| formula | space group | theory | estimated band gap [eV] |
|---|---|---|---|
| TlKAl6O4N4 | C222 | ML-DFT-r2SCAN | 2.81 |
| Ti4In3SnMoRh | P2_1/m | ML-DFT-r2SCAN | 0.00 |
| Ca3Ir2Ga3 | C2/m | ML-DFT-r2SCAN | 0.00 |
| Cr3Zn2As | Cmmm | ML-DFT-r2SCAN | 0.00 |
| Y2Ta2Ga | Immm | ML-DFT-r2SCAN | 0.00 |
| Hf2N2S | Pmc21 | ML-DFT-r2SCAN | 1.74 |
| Cs2KCoCl6 | Immm | ML-r2SCAN+U+rVV10 | 1.21 |
| Pb2ZrHfO6 | P4mm | ML-DFT-r2SCAN | 2.82 |